## InFeTi [#38]
ML-DFT-r2SCAN results
energy advantage of parallel spin alignment over the best alternative arrangement: -3 meV per magnetic atom

## Co15ScO24 [R-3]
ML-r2SCAN+U results
energy advantage of parallel spin alignment over the best alternative arrangement: -13 meV per magnetic atom